Surrogate-model predictions for possibly hypothetical materials (not calculations)

Compound	Symmetry	System	Theory	Remark	Result
Ba24HfMo7O48	No. 1	-	ML-r2SCAN	-	ΔE_f -2.82 eV atom⁻¹
ScP5Se3S3	No. 1	-	ML-r2SCAN+rVV10	without LO-TO splitting	ω_max(Γ) 532 cm-1
Mg2Pd5Sb2	P4/mmm	Sb and Pd on each other's sites, charge: 0	ML-r2SCAN	-	formation energy of a close antisite pair 1.53 eV
Ag (111) coating on YOF (0001)	-	-	ML-r2SCAN+rVV10	this method failed a lab check	interfacial work of separation 0.44 J/m^2
(10-11) Lu2Al3In6As3P8 surface	No. 164	-	ML-r2SCAN	-	IP 4.96 eV
Fe2GeO5	Cc	-	ML-r2SCAN	-	orientation-averaged linear expansion coefficient α(300 K) 6.5 ppm/°C
AlSb/CdSe interface, coherently strained to (001)-oriented InP	-	-	ML-HSE06+SOC	this method failed a lab check	conduction band offset of CdSe with respect to AlSb -1.06 eV
Tl2TiSi2Se6	No. 189	-	ML-r2SCAN+rVV10	-	ΔE_f -0.68 eV atom⁻¹
Mg3MnSe4	No. 121	temperature: 300 K	ML-r2SCAN	-	lattice thermal conductivity without isotope scattering 16.6 W m⁻¹ K⁻¹
ordered SiGaTe0.5S1.5	No. 5	-	ML-r2SCAN	-	high-frequency dielectric constant 7.15
NaLa2HfAgSe2O4	No. 115	-	ML-r2SCAN	-	effective mass of holes 0.93 m₀
(001) FeCu3Zn4 surface	No. 123	-	an ML model of the study of adsorption in HSE06+D4 (starting from r2SCAN's structures)	-	energy change on hydrogen adsorption using the HSE06 hybrid functional with Grimme's D4 dispersion -0.18 eV